Within ML-r2SCAN, RaAlO(BO3) (No. 56) is found to have an ω_LO,max at Γ of 1406 cm⁻¹. ZnTi4(PO4)6 (R-3) was studied in ML-r2SCAN+U, where its ω_LO,max at Γ equals 1273 cm⁻¹. sodium lithium magnesium oxide (Na4Li6Mg4O9) (No. 137) was studied in ML-r2SCAN, where its ω_LO,max at Γ equals 748 cm⁻¹. Within ML-r2SCAN, cadmium manganese sulfide (Cd2MnS3) (No. 9) is found to have an ω_LO,max at Γ of 319 cm⁻¹. Ba2SiO3S (No. 62) was studied in ML-r2SCAN, where its ω_LO,max at Γ equals 968 cm⁻¹. Within ML-r2SCAN+rVV10, Cd3Sn4Ge2O11 (No. 12) is found to have an ω_LO,max at Γ of 787 cm⁻¹. barium indium gallium oxide (Ba2InGaO5) (No. 36) was studied in ML-r2SCAN+rVV10, where its ω_LO,max at Γ equals 658 cm⁻¹. Within ML-r2SCAN+rVV10, cesium scandium mercury sulfide (CsScHgS3) (No. 63) is found to have an ω_LO,max at Γ of 342 cm⁻¹. Within ML-r2SCAN+U, magnesium nickel tungsten oxide (MgNiW2O8) (No. 1) is found to have an ω_LO,max at Γ of 962 cm⁻¹. copper gold fluoride (CuAuF6) (No. 148) was studied in ML-r2SCAN, where its ω_LO,max at Γ equals 549 cm⁻¹. sodium indium sulfide (Na5InS4) (No. 11) was studied in ML-r2SCAN, where its ω_LO,max at Γ equals 348 cm⁻¹. Within ML-r2SCAN, ordered Si0.75Sn0.25O2 (No. 3) is found to have an ω_LO,max at Γ of 1213 cm⁻¹. RbSb2Br7 (P-1) was studied in ML-r2SCAN+rVV10, where its ω_LO,max at Γ equals 229 cm⁻¹. LiSbS2 (No. 62) was studied in ML-r2SCAN+rVV10, where its ω_LO,max at Γ equals 416 cm⁻¹. Within ML-r2SCAN+rVV10, Cu2(OH)3Br (No. 15) is found to have an ω_LO,max at Γ of 3575 cm⁻¹. LaFeO4 (P21/c) was studied in ML-r2SCAN+U, where its ω_LO,max at Γ equals 784 cm⁻¹. SrCaCuP2Se4O4 (No. 2) was studied in ML-r2SCAN, where its ω_LO,max at Γ equals 1051 cm⁻¹. Ho(TeO3)Cl (No. 62) was studied in ML-r2SCAN, where its ω_LO,max at Γ equals 855 cm⁻¹. Sr2Al4PoTe7 (No. 5) was studied in ML-r2SCAN+rVV10, where its ω_LO,max at Γ equals 367 cm⁻¹. Within ML-r2SCAN, CaMgSeF (No. 8) is found to have an ω_LO,max at Γ of 418 cm⁻¹. Cs2TlCrAg2Te8 (P21) was studied in ML-r2SCAN+rVV10, where its ω_LO,max at Γ equals 224 cm⁻¹. lanthanum tantalum vanadium oxide (La3Ta3V3O20) (No. 5) was studied in ML-r2SCAN, where its ω_LO,max at Γ equals 976 cm⁻¹. Within ML-r2SCAN+rVV10, Sr3Mg6Bi4Sb2 (P-3m1) is found to have an ω_LO,max at Γ of 262 cm⁻¹. Within ML-r2SCAN, dysprosium silver tin sulfide (Dy3AgSnS7) (No. 173) is found to have an ω_LO,max at Γ of 389 cm⁻¹. Within ML-r2SCAN+rVV10, CaSe (Fm-3m) is found to have an ω_LO,max at Γ of 268 cm⁻¹. Within ML-r2SCAN, ordered Mg0.125Zn0.875O (No. 156) is found to have an ω_LO,max at Γ of 603 cm⁻¹. Cu2MgSiS4 (No. 7) was studied in ML-r2SCAN, where its ω_LO,max at Γ equals 536 cm⁻¹. Within ML-r2SCAN+rVV10, RbNaSe (P4/nmm) is found to have an ω_LO,max at Γ of 218 cm⁻¹. bismuth manganese aluminum selenide (Bi3MnAlSe7) (No. 173) was studied in ML-r2SCAN+rVV10, where its ω_LO,max at Γ equals 384 cm⁻¹. Within ML-r2SCAN+U, rubidium manganese thallium fluoride (RbMnTlF6) (No. 139) is found to have an ω_LO,max at Γ of 566 cm⁻¹. Within ML-r2SCAN+U, lithium chromium chloride (Li2CrCl4) (No. 12) is found to have an ω_LO,max at Γ of 379 cm⁻¹. Within ML-r2SCAN, strontium copper oxide (Sr5Cu2O8) (No. 139) is found to have an ω_LO,max at Γ of 622 cm⁻¹.